Estimated by a model fitted to DFT

| crystal | theory | remark | work of separation W_sep [J m-2] |
|---|---|---|---|
| rutile-type RuO₂(100)/β-Li₃Sb(111) | ML-r²SCAN+rVV10 | this method failed a lab check: work of separation | 1.63 |
| cubic GeTe(100)/tetragonal BiOCl(001) | ML-r²SCAN+rVV10 | - | 0.24 |
| Ta₂B(101) (CuAl2 type) with a Pb(111) overlayer | ML-r²SCAN+rVV10 | this method has passed no lab check, and failed one on pairs that react | 2.36 |
| hexagonal NbN(101̄2)/cubic BaZrO₃(100) | ML-r²SCAN+rVV10 | this method failed a lab check: work of separation | 2.48 |